Rough figures, taken from calculations and perturbed at random.

The short answer is that the approximate HSE06 metastable (7-/6-) level's depth below the conduction band minimum for a missing zirconium atom adjacent to a substitutional tungsten impurity at the hafnium site in hafnium zirconium oxide HfZrO₄ (Pc, ordered arrangement of the alloy atoms) (remark: some electrons of W_Hf–v_Zr(-7) may be the host's own; W_Hf–v_Zr(-7) may not be converged; a level of W_Hf–v_Zr may be missing) is about 0.30 eV.
Result for interstitial Br at the Si₀.₅Ge₀.₅/Si(111) interface (1.95×10¹⁴/cm²) (remark: another sort of site lies lower; the alloy is an ordered stand-in), approximate HSE06 level, segregation energy relative to bulk silicon: -0.27 eV.
Result for silver-vacancy-assisted migration of silver-site platinum in Ag (Fm3̄m, fcc), approximate r2SCAN level, highest saddle-point energy for solute jumps: 1.50 eV.
With the approximate HSE06 functional, the conduction band offset of GaP with respect to Si for the interface of GaP on Si(001) works out to 0.50 eV.
Approximate HSE06 puts the three-dimensional migration energy for migration of the germanium interstitial in BN (F4̄3m, zinc-blende, 2+ charge state) at about 4.97 eV.
Our approximate r²SCAN (VASP, relaxed) estimate of the electron Schottky barrier shift Δφ_Bn for the B_Si point defect with 3 Ti, 2 Ge and 2 Si neighbours in amorphous Ti₀.₅₀(Si,Ge)0.50 at its contact with the Si₀.₅Ge₀.₅ substrate (site 4 of sample 4) is 0.1 eV.
Q: What is the approximate r²SCAN (Ansatz, on VASP's structure) dopant segregation energy referenced to the bulk for Se substituted for Ge in an amorphous Ti₀.₅₀(Si,Ge)0.50 contact layer on Si₀.₅Ge₀.₅ (wide sample 7, site 12, 4 Ti and 2 Ge neighbors)? A: about -2.0 eV.
Our approximate HSE06 estimate of the metastable (3+/4+) level's depth below the conduction band minimum for a substitutional scandium impurity at the hafnium site adjacent to a substitutional carbon impurity at the oxygen site in hafnium zirconium oxide HfZrO₄ (Pc, ordered arrangement of the alloy atoms) (remark: the host may rearrange around C_O–Sc_Hf(+3)) is about 3.64 eV.
If approximate r2SCAN is used for migration of the palladium interstitial in GeO₂ (P4₂/mnm, rutile, 2+ charge state), the resulting migration energy (E_m) parallel to [0 0 1] is 0.6 eV.
For orthorhombic Pt₂Ge₃(100)/hexagonal CdS(101̄0) (remark: this method failed a lab check: a barrier's change between two metals on one substrate), the E_F − E_v at the interface at the approximate r²SCAN+rVV10 with HSE06 band edges level of theory is 1.79 eV.
[approximate PBE0] The binding energy of the complex (> 0 is attractive) for (F_O-V_Zr)³⁻ formed from F_O⁺ + V_Zr⁴⁻ for a missing zirconium atom adjacent to a substitutional fluorine impurity at the oxygen site in O₄SiZr (I4₁/amd) (remark: v_Zr(-4) may not be converged) is about 2.06 eV.
Our approximate HSE06 + SOC estimate of the conduction band offset of Si₀.₇₈₁₂₅Ge₀.₂₁₈₇₅ with respect to Si for the Si/Ge₀.₂₁₈₇₅Si₀.₇₈₁₂₅ heterojunction, pseudomorphic on Si₀.₅Ge₀.₅(001) is about 0.2 eV.
